Estimates from a network trained on simulations (not simulated directly)

We ran an ML model of a dielectric-dependent hybrid + SOC on the Y₀.₅La₀.₅LuO₃–BaSn₀.₂₅Hf₀.₇₅O₃ heterointerface grown on Sr₀.₅Pb₀.₅ZrO₃(001) (remark: this method failed a lab check) and found that its Ec(BaHf₀.₇₅Sn₀.₂₅O₃) - Ec(La₀.₅Y₀.₅LuO₃) is -1.2 eV.

We ran an ML model of the study of a defect (r²SCAN, against HSE06's band edges, with one trapped carrier's self-interaction removed) on Cr on Zn's site in ZnGeO3 (Pnma) (remark: further charges may be stable) and found that its ΔHf of the defect at EF = E_VBM + Eg/2 in its most favorable growth limit is -0.7 eV.

When amorphous Ge₀.₄₃Ta₀.₂₆Mg₀.₂Al₀.₁₁O₁.₂₂₈N₀.₄₃₁ is calculated with an ML model of a learned potential, the specific mass is 5.0 g cm⁻³.

We ran ML-r²SCAN+U on ordered Cs₀.₅RbLi₁.₅CrF₆ (Pca2₁, #29) and found that its E_f is -3.2 eV atom⁻¹.

We ran ML-HSE06 on a learned potential's paths on yttrium vacancy (v_Y) diffusion in CaYCuS₃ (P2₁/m, #11) (ion charge: 1, path: the easiest) and found that its Em is 1.7 eV.

We ran ML-r²SCAN+U on Cr₃B₄H₃O₁₂ (Pnnm, #58) and found that its shear modulus is 78 GPa.

We ran ML-r2SCAN meta-GGA on amorphous Ni₄₄Co₃₆B₂₀ (remark: a learned potential made the glass) and found that its formation energy E_f is 0.0 eV atom⁻¹.

We ran ML-r2SCAN meta-GGA on Sr₃Al₁₂Bi (P4/mmm, #123) and found that its unscreened plasma frequency is 4.5 eV.

We ran ML-r2SCAN meta-GGA on Pd₃Pt₁₃(111) surface (P4/mmm, #123) and found that its DFT-r2SCAN adsorption energy of atomic hydrogen is -0.7 eV.

When monolayer antimonene on HfSiS is calculated with ML-r²SCAN+rVV10, the ideal work of separation (unrelaxed) is 0.3 J/m².

When Hf₂Fe₂Al (Cmmm, #65) is calculated with ML-r2SCAN meta-GGA, the unscreened plasma frequency is 3.9 eV.

When a TiTa gate on amorphous HfO₂ is calculated with ML-r2SCAN meta-GGA (remark: a learned potential made the glass), the work of separation W_sep without relaxation is 3.8 J/m².